Estimates for ideal, clean interfaces

ML-predicted r2SCAN+rVV10 predicts that Ir₄Si₅(001) (P2₁/m) grown on InSe(0001) (P6₃/mmc) (remark: this method failed a lab check: work of separation) has a work of separation of 0.72 J/m2. ML-predicted r2SCAN+rVV10 predicts that Ag(110) (Fm3̄m) grown on PbI₂(0001) (P6₃mc) (remark: this method failed a lab check: work of separation) has a work of separation of 0.42 J/m2. ML-predicted r2SCAN+rVV10 predicts that Nb(110) (Im3̄m) grown on Sc₂Si₂O₇(110) (C2/m) (remark: this method failed a lab check: work of separation) has a work of separation of 1.58 J/m2. ML-predicted r2SCAN+rVV10 gives TiTc(111) (Pm3̄m) grown on GeO₂(101) (P4₂/mnm) (remark: this method failed a lab check: work of separation) a work of separation of 3.68 J/m2. ML-predicted r2SCAN+rVV10 gives F-43m ZnTe(110) on Pnnm RuSb2(010) a work of separation of 0.97 J/m2. ML-predicted r2SCAN+rVV10 gives TaB₂(101̄1) (P6/mmm) grown on Mg₃Sb₂(0001) (P3̄m1) (remark: this method failed a lab check: work of separation) a work of separation of 1.37 J/m2. ML-predicted r2SCAN+rVV10 gives Rh(001) deposited on PdSi(111) (remark: this method has passed no lab check, and failed one on pairs that react) a work of separation of 4.41 J/m2. ML-predicted r2SCAN+rVV10 predicts that I-42d AgAlSe2(101) on Fm-3m PbSe(110) has a work of separation of 0.67 J/m2. ML-predicted r2SCAN+rVV10 predicts that Pm-3m LuMg(100) on P2/c YTaO4(001) (remark: this method failed a lab check: work of separation) has a work of separation of 2.69 J/m2. ML-predicted r2SCAN+rVV10 gives P4/mmm FePt(100) on I4/mmm WSi2(001) a work of separation of 4.34 J/m2. ML-predicted r2SCAN+rVV10 predicts that Fd-3m La2Zr2O7(110) on F-43m YNiSb(110) has a work of separation of 1.11 J/m2. ML-predicted r2SCAN+rVV10 gives ScB₂(112̄0) (P6/mmm) grown on TiO₂(110) (P4₂/mnm) (remark: this method failed a lab check: work of separation) a work of separation of 1.99 J/m2.